Machine-learning estimates, not calculations

monoclinic HfO2, Lu at a Hf site next to N substituting for O; ML-estimated HSE06; defect-pair binding energy for Lu_Hf(-1) + N_O(+2) → Lu_Hf–N_O(+1): 0.68 eV
4H-SiC, Ag_C-N_i pair; estimated HSE06; binding energy for Ag_C(-1) + N_i(-1) → Ag_C–N_i(-2): 1.28 eV
α-quartz SiO2, substitutional Y on the Si site with the Al_Si substitutional defect as its nearest neighbour; surrogate HSE06; complex binding energy, Al_Si(0) + Y_Si(0) → Al_Si–Y_Si(0): 1.17 eV
wurtzite AlN, nearest-neighbour configuration of As on the N sublattice and a single Li atom replacing Al; ML-estimated HSE06; binding energy (positive if they attract) (As_N(+2) + Li_Al(0) → As_N–Li_Al(+2)): 4.7 eV
beta-Ga2O3 (C2/m), Ti on Ga's site next to interstitial Co; surrogate HSE06; binding energy with the Fermi level at the host's own trapped hole's level: -0.93 eV
zinc-blende CdTe, Nb on Cd's site next to interstitial C; ML-estimated HSE06; E_B (neutral): 0.55 eV
monoclinic ZrO2, Be on Zr's site next to Ge on Zr's site; estimated HSE06; binding energy evaluated at the host's own trapped hole's level: 0.23 eV
HfZrO4 (Pc), complex of aluminum in place of one hafnium atom and boron substituting for hafnium, an ordered alloy; ML-HSE06; equilibrium binding energy at the conduction band's bottom: 0.13 eV
diamond cubic Si (Fd-3m), Zr on Si's site next to interstitial vanadium (V, which isn't a vacancy); estimated DFT-HSE06; pair binding energy ((Zr_Si-vanadium_i)^•• from Zr_Si^× + vanadium_i^••, positive = bound): 0.45 eV
wurtzite GaN, 1NN complex of Y substituting for Ga with Ta substituting for Ga; estimated HSE06; binding energy (positive if they attract) (between neutral defects): 0.26 eV
zinc-blende GaAs (F-43m), one S atom in place of a host As atom and Lu at a site normally held by Ga on neighbouring sites; surrogate HSE06; fixed-charge binding energy (q = +1): 0.3 eV